RuAl(110) on PdCoO2(01−11) (delafossite structure) was studied in ML-r²SCAN+rVV10 (remark: this method failed a lab check), where its work of separation equals 2.9 J/m².

the In2O3 (11−20) (corundum type)/K (110) interface was studied in ML-r²SCAN+rVV10 (remark: this method failed a lab check), where its work of separation equals 1.3 J/m².